Machine-learning estimates, not calculations

{"formula": "Pnma Cr3C2(001) on P-4m2 AlInP2(001) [zincblende (100)]", "xc": "surrogate r2SCAN+rVV10", "remark": "this method failed a lab check: work of separation", "work per unit area to separate the interface into two free surfaces [J m-2]": 2.88}
{"formula": "R-3m Pt3Te4(0001) on P6322 Ni3N(0001)", "xc": "surrogate r2SCAN+rVV10", "work per unit area to separate the interface into two free surfaces [J m-2]": 2.12}
{"formula": "P-6m2 MoP(10-10) on Fm-3m Pt(100)", "xc": "surrogate r2SCAN+rVV10", "work per unit area to separate the interface into two free surfaces [J m-2]": 4.27}
{"formula": "body-centered cubic Na (110)/cubic ThN (110) interface", "xc": "surrogate r2SCAN+rVV10", "work per unit area to separate the interface into two free surfaces [J m-2]": 0.82}
{"formula": "D019 Ti₃Al (0001)/rhombohedral Ba₃Nb₂O₈ (0001) interface", "xc": "surrogate r2SCAN+rVV10", "remark": "this method failed a lab check: work of separation", "work per unit area to separate the interface into two free surfaces [J m-2]": 1.09}
{"formula": "P6/mmm ThNi2(10-10) on P-3m1 AgScSe2(10-14)", "xc": "surrogate r2SCAN+rVV10", "remark": "this method failed a lab check: work of separation", "work per unit area to separate the interface into two free surfaces [J m-2]": 2.25}
{"formula": "cubic TiIr₃ (100)/cubic SrO (100) interface", "xc": "surrogate r2SCAN+rVV10", "remark": "this method failed a lab check: work of separation", "work per unit area to separate the interface into two free surfaces [J m-2]": 1.07}
{"formula": "Fd-3m ZnAl2O4(110) on Pna21 BiInO3(100)", "xc": "surrogate r2SCAN+rVV10", "work per unit area to separate the interface into two free surfaces [J m-2]": 2.79}
{"formula": "P63/mcm Ta5N6(0001) on Pm-3m Cu3Au(100)", "xc": "surrogate r2SCAN+rVV10", "work per unit area to separate the interface into two free surfaces [J m-2]": 2.63}
{"formula": "TiSi₂ (111) (Fddd)/anti-ThCr2Si2-type La₂BiO₂ (103) interface", "xc": "surrogate r2SCAN+rVV10", "work per unit area to separate the interface into two free surfaces [J m-2]": 1.11}
{"formula": "hexagonal NbB₂ (101̄1)/hexagonal YCu₅ (101̄0) interface", "xc": "surrogate r2SCAN+rVV10", "work per unit area to separate the interface into two free surfaces [J m-2]": 2.82}
{"formula": "Fm-3m NiSi2(111) on I41/amd YSi2(001)", "xc": "surrogate r2SCAN+rVV10", "work per unit area to separate the interface into two free surfaces [J m-2]": 1.65}